formula; space group; theory; imaginary part of the interband dielectric function at 1.25 eV
Ba₂Au₅Sn₃; Ibam; ML-r2SCAN; 28.9
LaRh4Ga6; P-6m2; ML-r2SCAN; 34.7